A machine-learned model estimated all of the following values to approximate the stated functional; they are not calculations or measurements. Some random noise has been added.

Going by ML-HSE06 hybrid DFT, the binding energy (positive if they attract) (between neutral defects) for a H substitutional complexed with a Se substitutional in silicon-I should be 3.07 eV.
ML-HSE06 hybrid DFT puts the Eb for neutral pair from neutral constituents (> 0 is attractive) for the (Zn_Ge–Hf_i) defect complex in zinc-blende Si0.5Ge0.5 (F-43m, compositionally ordered alloy) at about 2.47 eV.
Going by ML-HSE06 hybrid DFT, the total complex binding energy (summed formation energies of the neutral constituents minus that of the neutral cluster) for a monovacancy with two B and one Zn substituted in its first shell in diamond-cubic Ge should be about 1.0 eV.
Here the complex binding energy for neutral defects (positive = bound) for the Ta–Hf complex (Ta_Si–Hf_i) in diamond cubic elemental silicon (Fd-3m) is given by ML-HSE06 hybrid DFT as 2.0 eV.
We report the ML-HSE06 hybrid DFT pairing energy for neutral defects (> 0 is attractive) for Ta on Si's site next to interstitial Hf in diamond cubic Si (Fd-3m) as about 1.7 eV.
The short answer is that the ML-HSE06 hybrid DFT binding energy (positive if they attract) (between neutral defects) for the Y–Pd complex (Y$_\text{Si}$–Pd$_\text{Si}$) in diamond cubic Si (Fd$\bar{3}$m) is 2.0 eV.
Method: ML-HSE06 hybrid DFT; property: interstitial detachment energy (cost of moving the added interstitial far from the cluster, all species neutral); structure: silicon containing a single Ta interstitial attached to a vacancy whose nearest neighbours include three Bi; value: about 1.3 eV.
The ML-HSE06 hybrid DFT functional places the binding energy Eb (> 0 is attractive) for neutral defects for a Zn–Cu defect pair (Zn_Ge–Cu_Ge) in zinc blende GeSi (F-43m, no. 216, alloy in an ordered configuration) at 0.5 eV.
According to ML-HSE06 hybrid DFT, the interstitial binding energy (relative to the existing neutral cluster and a distant neutral interstitial, positive if bound) for the S_i defect added to a dopant-vacancy complex of composition C3V in diamond cubic elemental silicon equals about 3.9 eV.
The ML-HSE06 hybrid DFT value of the binding energy (positive if they attract) (between neutral defects) for a Ru interstitial paired with substitutional Re in elemental silicon-I is 1.86 eV.
The ML-HSE06 hybrid DFT total binding energy (fully separated minus clustered, neutral charge states throughout) for a vacant site bordered by one Ge and three Mg in substitutional positions in Si is 5.5 eV.
For the attachment energy (one extra neutral interstitial joining a neutral cluster, positive if bound) of an extra Mn atom between lattice sites bound to a dopant-vacancy complex of composition GaV in diamond-cubic Ge (Fd-3m, no. 227), ML-HSE06 hybrid DFT yields 3.57 eV.
Property: interstitial trapping energy; system: an extra Au atom between lattice sites added to the vacancy-dopant cluster Mg3V in Ge (remark: all defects neutral); ML-HSE06 hybrid DFT value: about 3.9 eV.
The ML-HSE06 hybrid DFT result for the binding energy E$_b$ (neutral defects, > 0 is attractive) of the vacancy–Al complex (V$_{\mathrm{Si}}$–Al$_{\mathrm{i}}$) in zincblende Si$_{0.5}$Ge$_{0.5}$ (an ordered alloy) is about 4.6 eV.
If ML-HSE06 hybrid DFT is used for substitutional tellurium adjacent to substitutional carbon in diamond cubic elemental silicon, the resulting binding energy (positive if they attract) (between neutral defects) is about 0.72 eV.
